# Output of a DFT surrogate for real and hypothetical materials (not calculations)

At the ML-DFT (r2SCAN) level, Pd2AgAs6 (Pca2_1) shows a heat of formation of -0.18 eV per atom. According to ML-r2SCAN+rVV10 with HSE06 band edges, cubic LaMg2(111) on a perovskite LaLuO3(100) substrate (remark: this method failed a lab check) has an electron barrier height of 2.04 eV. At the ML-hybrid DFT (HSE06) level, amorphous Si78Sr22 oxide (remark: a learned potential made the glass) shows a predicted electronic gap counting tail states of 5.42 eV. According to ML-r2SCAN+rVV10, Rb6AuH2 (I4/mmm) has a heat of formation of -0.11 eV per atom. According to ML-r2SCAN+U, PbMn4O8 (C2/m) has a predicted bandgap of 1.24 eV. According to ML-DFT (r2SCAN), Sn4Si (P3m1) has a predicted bandgap of 0.00 eV. According to ML-r2SCAN+U, with HSE06's ε∞, CoWO3(SeO4) (P-1) has a low-frequency dielectric constant of 10.2. According to ML-DFT (r2SCAN), Cu and Ti on each other's sites in HfTi7Cu24 (P63/mmc) (charge: 0) has a close anti-site pair energy of 0.62 eV.